# Estimates from a network trained on simulations (not first-principles results)

ML-r2SCAN with HSE06 band edges run on cubic beryllium sulphide (BeS) (#216), Zn_Be defect, defect formation energy minimized over growth conditions (remark: further charges may be stable) finished: ΔHf (EF = E_VBM + Eg/2) = 0.35 eV
ML-r2SCAN with HSE06 band edges run on trigonal Al5BO5 (#143), N_O defect, defect formation energy minimized over growth conditions (remark: further charges may be stable) finished: ΔHf (EF = E_VBM + Eg/2) = 1.37 eV
ML-r2SCAN with HSE06 band edges run on rhombohedral CaSn(BO3)2 (#148), Be_B defect, defect formation energy minimized over growth conditions (remark: further charges may be stable) finished: ΔHf (EF = E_VBM + Eg/2) = 1.04 eV
an ML model of the study of a defect (r2SCAN, against HSE06's band edges) run on monoclinic Bi2Si2O7 (#12), H_i defect (remark: further charges may be stable) finished: ΔEf of the defect at midgap under optimal growth conditions for its formation = 0.45 eV
ML-r2SCAN with HSE06 band edges run on Cu6Zn3As4S12 (R3), N on S's site, in the growth that favours it most (remark: further charges may be stable) finished: ΔHf (EF = E_VBM + Eg/2) = 2.11 eV
ML-r2SCAN with HSE06 band edges run on Cu2CdSiSeS3 (Cm), N on S's site, in the growth that favours it most (remark: further charges may be stable) finished: ΔHf (EF = E_VBM + Eg/2) = 2.44 eV
ML-r2SCAN with HSE06 band edges run on CuZn2GaSe4 (Imm2), Ga on Zn's site, in the growth that favours it most (remark: further charges may be stable) finished: ΔHf (EF = E_VBM + Eg/2) = 0.18 eV
an ML model of the study of a defect (r2SCAN+rVV10, against HSE06's band edges) run on monoclinic Mg3Se2S (#9), Li_Mg defect (remark: further charges may be stable) finished: ΔEf of the defect at midgap under optimal growth conditions for its formation = 0.33 eV
ML-r2SCAN+rVV10 with HSE06 band edges run on monoclinic KHfZr2CoS7 (#11), S_i defect, defect formation energy minimized over growth conditions (remark: further charges may be stable) finished: ΔHf (EF = E_VBM + Eg/2) = 1.09 eV
ML-r2SCAN with HSE06 band edges run on orthorhombic Ba4MgSi2N6 (#70), Cs_Ba defect, defect formation energy minimized over growth conditions (remark: further charges may be stable) finished: ΔHf (EF = E_VBM + Eg/2) = 1.40 eV
ML-r2SCAN with HSE06 band edges run on Y2Ti2O7 (C2/m), Tm on Ti's site, in the growth that favours it most (remark: further charges may be stable) finished: ΔHf (EF = E_VBM + Eg/2) = 0.98 eV
an ML model of the study of a defect (r2SCAN, against HSE06's band edges) run on InGa2AlO6 (C2/c), interstitial Fe (remark: further charges may be stable) finished: ΔEf of the defect at midgap under optimal growth conditions for its formation = 0.91 eV